Estimates, from a fitted model

For each compound: ML-estimated band gap E_g [eV]; ML-estimated formation enthalpy [eV/at.]; ML-estimated zero-frequency dielectric constant
AgInO0.2Se1.8 | 1.26 -0.51 12.4
Na<sub>0.4</sub>K<sub>0.6</sub>AsSe<sub>2</sub> | 1.89 -0.64 12.8
HgSc1.2Y0.8S4 | 1.88 -1.69 17.7
CsErTe<sub>3</sub>Hg | 1.72 -1.09 13.8
Mg2.8Be0.2As2 | 1.88 -0.72 14.4
K<sub>2</sub>Gd<sub>2</sub>Sb<sub>2</sub>Se<sub>8.7</sub>S<sub>0.3</sub> | 1.41 -1.11 17.6
ZnIn<sub>0.85</sub>Al<sub>0.15</sub>PSe | 1.99 -0.63 10.8
Ca<sub>2</sub>Nb<sub>0.08</sub>FeOs<sub>0.92</sub>O<sub>6</sub> | 1.26 -2.33 25.3
Cs<sub>1.95</sub>Rb<sub>0.05</sub>NaBiCl<sub>6</sub> | 3.30 -1.78 10.7
Cs<sub>2</sub>ZnGe<sub>2.94</sub>Sn<sub>0.06</sub>Te<sub>8</sub> | 1.05 -0.48 10.7
aluminum tin oxide Al<sub>6</sub>Sn<sub>2</sub>O<sub>11</sub> | 4.35 -2.95 10.7
LaCu<sub>0.98</sub>Cr<sub>0.02</sub>SO | 2.88 -2.28 18.8
strontium cobalt niobium oxide Sr<sub>2</sub>CoNbO<sub>6</sub> | 1.82 -2.81 23.6
copper titanium tin sulfide CuTi<sub>0.8</sub>Sn<sub>1.2</sub>S<sub>4</sub> | 0.59 -0.82 32.9
BAl<sub>2</sub>Sb<sub>3</sub> | 1.20 -0.05 13.0
Nb<sub>2</sub>Te<sub>4</sub>Sn | 0.17 -0.54 43.1
Sr4Al2Cr2Se13 | 1.17 -1.33 14.2
Ba8Al10Nd12O41 | 5.27 -3.58 18.8
Sb<sub>2</sub>Al<sub>4</sub>O<sub>9</sub> | 3.85 -2.74 9.1
rubidium indium palladium sulfide Rb<sub>2</sub>In<sub>2</sub>PdS<sub>6</sub> | 1.96 -0.89 9.8
beryllium mercury tin arsenide BeHgSn<sub>2</sub>As<sub>4</sub> | 0.50 -0.12 17.1
copper bismuth oxide Cu<sub>1.6</sub>Bi<sub>0.4</sub>O | 1.33 -0.62 16.6
Cu2ZnSn0.3Si0.7S4 | 2.35 -0.67 9.1
hafnium copper sulfide Hf<sub>0.99</sub>Cu<sub>0.01</sub>S<sub>2</sub> | 2.00 -1.77 26.0
CdSe<sub>0.98</sub>S<sub>0.02</sub> | 1.73 -0.73 9.7
CsTeI<sub>2</sub>Cl | 1.57 -0.98 10.0
P21/c Rb5GeSb3 | 0.88 -0.48 11.1
Cd<sub>3</sub>TeS<sub>2</sub> (Cc, monoclinic) | 1.82 -0.68 9.6
ZnCaSeO | 3.46 -2.05 10.9
thallium tin zinc sulfide Tl<sub>2</sub>Sn<sub>2</sub>Zn<sub>3</sub>S<sub>8</sub> | 2.42 -0.68 13.1
rubidium samarium cadmium sulfide RbSmCdS<sub>3</sub> | 3.07 -1.65 11.3
Cu2CdSn0.82Al0.18Se4 | 1.01 -0.47 12.4